Machine-learning estimates for materials that may not exist (not calculations):

ML-r2SCAN run on largely disordered AgMo on top of ZrO₂, with 4.5 O/nm² at the interface (remark: a learned potential made the glass) finished: unrelaxed W_ad = 2.47 J m-2
ML-r2SCAN run on largely disordered Au₃Zr on top of ZrO₂, with 2 O/nm² at the interface (remark: a learned potential made the glass) finished: unrelaxed W_ad = 3.60 J m-2
ML-r2SCAN run on La₃Pb on top of HfO₂ (remark: a learned potential made the glass) finished: unrelaxed W_ad = 2.95 J m-2
ML-r2SCAN run on Ag₃Mo on top of Al₂O₃ (remark: a learned potential made the glass) finished: unrelaxed W_ad = 0.63 J m-2
ML-r2SCAN run on crystalline ZnNb on top of ZrO₂, with 4.5 O/nm² at the interface (remark: a learned potential made the glass) finished: unrelaxed W_ad = 3.39 J m-2
ML-r2SCAN run on largely disordered Al₃Ir on top of HfSiO₄, with 7 O/nm² at the interface (remark: a learned potential made the glass) finished: unrelaxed W_ad = 2.29 J m-2
ML-r2SCAN run on Bi3W on amorphous HfSiO4 (remark: a learned potential made the glass) finished: unrelaxed W_ad = 0.14 J m-2
ML-r2SCAN run on Zn₃Mo on top of ZrO₂ (remark: a learned potential made the glass) finished: unrelaxed W_ad = 1.05 J m-2
ML-r2SCAN run on largely disordered LaRe on top of ZrO₂ (remark: a learned potential made the glass) finished: unrelaxed W_ad = 4.12 J m-2
ML-r2SCAN run on AlW on top of HfSiO₄, with 7 O/nm² at the interface (remark: a learned potential made the glass) finished: unrelaxed W_ad = 1.73 J m-2
ML-r2SCAN run on BaTi on amorphous Al2O3 (remark: a learned potential made the glass) finished: unrelaxed W_ad = 2.45 J m-2
ML-r2SCAN run on Al₃Os on top of ZrO₂ (remark: a learned potential made the glass) finished: unrelaxed W_ad = 2.30 J m-2
ML-r2SCAN run on crystalline PbAlC₂ on top of HfO₂, with 4.5 O/nm² at the interface (remark: a learned potential made the glass) finished: unrelaxed W_ad = 2.99 J m-2
ML-r2SCAN run on LaZn on amorphous Al2O3 (remark: a learned potential made the glass) finished: unrelaxed W_ad = 2.79 J m-2
ML-r2SCAN run on crystalline Ir₃Ru on top of Al₂O₃ (remark: a learned potential made the glass) finished: unrelaxed W_ad = 1.28 J m-2
ML-r2SCAN run on crystalline Mo₃Pd on top of SiO₂ (remark: a learned potential made the glass) finished: unrelaxed W_ad = 1.38 J m-2
ML-r2SCAN run on BeMg on amorphous ZrO2 (remark: a learned potential made the glass) finished: unrelaxed W_ad = 2.41 J m-2
ML-r2SCAN run on OsPt on amorphous Al2O3 with 7 O/nm² between them (remark: a learned potential made the glass) finished: unrelaxed W_ad = 1.57 J m-2
ML-r2SCAN run on largely disordered Pt₃La on top of Al₂O₃ (remark: a learned potential made the glass) finished: unrelaxed W_ad = 2.53 J m-2
ML-r2SCAN run on CrFe on top of Al₂O₃, with 7 O/nm² at the interface (remark: a learned potential made the glass) finished: unrelaxed W_ad = 1.83 J m-2
ML-r2SCAN run on W₃Zr on top of HfSiO₄, with 7 O/nm² at the interface (remark: a learned potential made the glass) finished: unrelaxed W_ad = 1.83 J m-2
ML-r2SCAN run on Pd₃Y on top of ZrO₂, with 2 O/nm² at the interface (remark: a learned potential made the glass) finished: unrelaxed W_ad = 3.41 J m-2
ML-r2SCAN run on crystalline SbMo on top of HfO₂ (remark: a learned potential made the glass) finished: unrelaxed W_ad = 0.56 J m-2
ML-r2SCAN run on Ta₃Ni on top of HfO₂ (remark: a learned potential made the glass) finished: unrelaxed W_ad = 3.27 J m-2